Estimates from a network trained on simulations for known or invented materials (not calculations)

formula; symmetry; theory; result
Al₅AuRu₄; P4/mmm, #123; ML-r2SCAN; shear elastic modulus 105 GPa
Cr₂O₈RbRh; P-3m1, #164; ML-r2SCAN; hole effective mass mh* 2.55 m₀